Estimates, from a fitted model

For each compound: ML-estimated bandgap [eV]; ML-estimated Debye characteristic temperature [kelvin]; ML-estimated room-temperature thermal conductivity [W m⁻¹ K⁻¹]; ML-estimated highest phonon frequency [cm⁻¹]
KYSe2 (R-3m) | 3.28 260 3.28 198
Mg0.14Zn0.86Ga2O4 (Fd-3m) | 4.62 560 8.4 720
ZnSiSe3 | 2.71 230 1.70 512
Mg0.7Li1.3N2 | 2.29 650 10.2 1065
Cu2HgGeO4 | 1.33 270 2.22 738
Gd1.25La0.75SO2 | 4.52 360 4.27 456
Ba0.3Hg0.7S | 2.02 180 0.492 319
RbCd0.98Sr0.02CO3F | 5.11 300 1.66 1454
Ag2NiSnTe4 | 0.34 150 0.70 203
Cu2ZnSn0.26Si0.74S4 (I-4) | 2.43 340 2.23 510
Na2Zn0.96Hg0.04Se2 | 2.81 230 1.22 251
Zn2Ge2Rh2S9 | 1.65 340 2.85 409
Sn0.5Ge0.5S | 1.37 240 1.09 314
Nd4Mn2SiSe4O20 | 3.82 360 1.54 935
AgSr2GaSe4 | 1.95 220 0.71 247
Cs12Tb3Bi2Br27 | 3.34 120 0.281 183